Estimated by a model fitted to DFT

Q: What does surrogate HSE06 give for titanium substituting for germanium beside arsenic replacing a germanium atom in diamond-cubic Ge [Fd-3m]?
A: The complex binding energy with E_F at the conduction band's bottom is 0.22 eV.

Q: What does ML-predicted HSE06 give for a complex of substitutional Sn on the Ga sublattice and a Mn atom at an interstitial site in monoclinic Ga2O3 (remark: shallow levels aren't counted)?
A: The distance of the +2/+1 level below the conduction band is 1.03 eV.

Q: What does ML-predicted HSE06 give for a Ga atom occupying a Mg site beside Ca on the Mg site in rock-salt MgO?
A: The binding energy evaluated at mid-gap is 0.03 eV.

Q: What does ML-HSE06 give for the La-on-Hf substitution directly beside substitutional S on the O site in hafnon, HfSiO4 (remark: shallow levels aren't counted)?
A: The +5/+3 charge-state transition energy above the VBM is 0.24 eV.

Task: estimate the estimated HSE06 result for Ga on Al's site next to Sn on Al's site in corundum (Al2O3) (remark: shallow levels aren't counted).
Answer: transition level above valence band (+1/-1) 5.77 eV

Q: What does estimated HSE06 give for the N monovacancy with Ag on the B sublattice as its nearest neighbour in c-BN?
A: The binding energy evaluated at mid-gap is 5.06 eV.

Task: estimate the ML-DFT-HSE06 result for the complex formed by an interstitial K atom and an interstitial vanadium atom in baddeleyite (zirconium dioxide).
Answer: binding energy (positive if they attract) (K_i(+1) + vanadium_i(+3) → K_i–vanadium_i(+4)) -0.27 eV

Q: What does ML-estimated HSE06 give for La atom at an interstitial site, q = +3 in Y3Al5O12 [Ia-3d] (garnet)?
A: The migration barrier is 1.62 eV.

Task: estimate the ML-HSE06 result for a complex of an Al atom occupying a Si site and an extra, interstitial C atom in α-quartz SiO2.
Answer: binding energy (positive if they attract) (Fermi level at the conduction band's bottom) -1.15 eV

Q: What does ML-HSE06 give for interstitial Cu directly beside one Zr atom in place of a host Hf atom in HfO2 [Pca21]?
A: The binding energy (positive if they attract) (Fermi level at mid-gap) is 0.05 eV.

Q: What does ML-HSE06 give for arsenic on the silicon site next to bismuth at a carbon site in 4H-SiC?
A: The binding energy of the neutral pair is 1.55 eV.

Q: What does surrogate HSE06 give for substitutional Re on the Hf site next to Ca at a site normally held by Hf in HfZrO4 [Pc] (an ordered alloy) (remark: shallow levels aren't counted)?
A: The position of the -1/-2 level above the VBM is 4.04 eV.